ML estimates for real and hypothetical materials.

When diffusion of interstitial Te in Ag5Te6 in No. 12 (path: the easiest) is calculated with ML-r2SCAN+rVV10 on a learned potential's paths, the migration barrier is 0.3 eV.

We ran ML-HSE06 on a learned potential's paths on La diffusion via vacancies in LaFeF6 in No. 11 (ion charge: 2, path: the easiest) and found that its migration barrier is 2.4 eV.

When N diffusion via vacancies in N in No. 166 (path: the easiest) is calculated with ML-r2SCAN on a learned potential's paths, the migration barrier is 0.4 eV.

We ran ML-r2SCAN+U on a learned potential's paths on O migration by the vacancy mechanism in CrGeOS in R3m (path: the easiest) and found that its migration barrier is 1.0 eV.

We ran ML-r2SCAN+rVV10 on a learned potential's paths on Sc migration by the interstitial mechanism in Sc2Se3 in Fddd (charge: 3, path: the easiest) and found that its migration barrier is 2.1 eV.

When diffusion of interstitial Si in ScGaPdSi2 in No. 119 (path: the easiest) is calculated with ML-r2SCAN on a learned potential's paths, the migration barrier is 0.5 eV.

We ran ML-HSE06 on a learned potential's paths on Y diffusion via vacancies in YSbO4 in No. 12 (ion charge: 3, path: the easiest) and found that its migration barrier is 2.4 eV.

We ran ML-HSE06 on a learned potential's paths on S diffusion via vacancies in BiAuS2 in No. 6 (path: the easiest) and found that its migration barrier is 0.8 eV.

We ran ML-r2SCAN on a learned potential's paths on diffusion of interstitial Si in Y2RhSi3 in No. 194 (path: the easiest) and found that its migration barrier is 1.1 eV.

We ran ML-r2SCAN on a learned potential's paths on O diffusion via vacancies in Zn6Hg5SO10 in No. 55 (ion charge: -2, path: the easiest) and found that its migration barrier is 0.9 eV.

We ran ML-HSE06 on a learned potential's paths on Se migration by the interstitial mechanism in RbKMoSe4 in P21/m (path: the easiest) and found that its migration barrier is 0.4 eV.

When La diffusion via vacancies in LaVO4 in No. 88 (ion charge: 3, path: the easiest) is calculated with ML-r2SCAN on a learned potential's paths, the migration barrier is 2.5 eV.